Machine-learning estimates, not calculations

Crystal; Space group; Case; Theory; Remark; Result
sapphire (Al2O3); -; nearest-neighbor pair of Se in place of one O atom and Ge substituting for Al; ML-predicted HSE06; shallow levels aren't counted; transition level above valence band (-2/-3) 7.6 eV
m-HfO2; -; W occupying one Hf site and substitutional W on the Hf site side by side; ML-predicted HSE06; shallow levels aren't counted; ε(-1/-2) − E_V 5.05 eV
α-quartz SiO2; -; interstitial Li atom as a nearest neighbour of substitutional Be on the Si site; ML-HSE06; shallow levels aren't counted; transition level above valence band (0/-1) 1.76 eV
4H-SiC; -; first-neighbour pair formed by the Ag-on-Si substitution and the F_Si substitutional defect; surrogate HSE06; shallow levels aren't counted; transition level above valence band (-2/-3) 2.92 eV
monoclinic ZrO2; -; nearest-neighbour pair of Al on the Zr sublattice and P on the O sublattice; ML-estimated HSE06; shallow levels aren't counted; +4/+2 level relative to the VBM 2.51 eV
BN; F-43m; S substituting for N next to Nb substituting for B; estimated HSE06; shallow levels aren't counted; +2/+1 charge-state transition energy above the VBM 2.57 eV
β-Ga2O3; -; O at an interstitial site adjacent to a single Ga vacancy; ML-estimated HSE06; shallow levels aren't counted; (+1/0) level measured from the valence band maximum 1.58 eV
w-AlN; -; As on Al's site next to Mn on Al's site; estimated HSE06; shallow levels aren't counted; transition level above valence band (+1/0) 3.57 eV